## Y6Hf9Ni2Sn6 [#38]
ML-DFT (r2SCAN) results
site magnetic moment (max.): 0.170 μB

## platinum(001) deposited on B-terminated tantalum diboride (0001)
ML-r²SCAN+rVV10 results
remark: this method failed a lab check
work of adhesion (capped at twice the metal surface energy): 4.50 J/m²